Machine-learning estimates, not calculations

With surrogate HSE, we obtain for Y on the Zr site neighboring a Zr vacancy defect (Y(Zr)–Vac(Zr)) in ordered Hf0.5Zr0.5O2 [Pc] (ordered alloy structure) (remark: shallow levels aren't counted) an E(1-/2-) - E_VBM of 1.81 eV.
Calculations on Hf on the In site neighboring a N interstitial defect (Hf(In)–N(i)) in zinc-blende InP with estimated HSE (remark: shallow levels aren't counted) yield an E(1+/0) - E_VBM of 0.43 eV.
With surrogate HSE, we obtain for Ga on the O site neighboring Ga on the Si site (Ga(O)–Ga(Si)) in α-quartz SiO2 [P3_221] (remark: shallow levels aren't counted) an E(4+/3+) - E_VBM of 0.64 eV.
Calculations on a native Cu interstitial neighboring a Fe interstitial defect (Cu(i)–Fe(i)) in cuprite (Cu2O) with ML-estimated HSE (remark: shallow levels aren't counted) yield an E(2+/1+) - E_VBM of 0.55 eV.